# Machine-learning estimates for known or invented materials

[ML-HSE06] Cu2SiS3 (space group Cmc21), (010) surface, from the bulk band edges: VBM depth below vacuum = 5.90 eV
[ML-r²SCAN] Sc₄PdAl (space group I422): estimated E_gap = 0.00 eV
[an ML model of the study of adsorption in HSE06+D4 (starting from r²SCAN's structures)] (1 0 0)-oriented USnTe surface (space group I4/mmm): H adsorption energy (HSE06+D4) = -0.09 eV
[ML-r²SCAN] ScVGe (space group P4/nmm): modulus of rigidity = 60 GPa
[ML-r²SCAN] SrIr (space group P63/mmc): ħω_p = 4.42 eV
[ML-HSE06] HfOTe (space group P4/nmm), (001) surface, from the bulk band edges: VBM depth below vacuum = 5.46 eV
[ML-r²SCAN with HSE06 band edges] BaAg₂Se₂ (space group Pnma), La_Ba center, in the growth regime where the defect forms most readily (remark: further charges may be stable): energy of defect formation with the Fermi level at the gap centre = 0.57 eV
[ML-r²SCAN+rVV10] Sb₂O₂(SO₃) (space group Cm): B0 = 34.7 GPa
[ML-r²SCAN+rVV10] CaIn3Bi4 (space group C2/m), (11-1) surface: E_surf = 0.49 J m⁻²
[ML-RPBE] (0 0 1)-oriented calcium metaniobate surface (space group Pbam): RPBE-calculated hydrogen adsorption energy ΔE_H* = 0.70 eV
[ML-r²SCAN+rVV10 with HSE06 band edges] orthorhombic CaAg (001) on rhombohedral Ge₄As₂Te₇ (0001) (remark: this method failed a lab check): n-type SBH = -0.03 eV
[ML-HSE06 on a learned potential's paths] zinc-blende mercury telluride, V_Te migration, ion charge: -2, path: the easiest: Em = 0.97 eV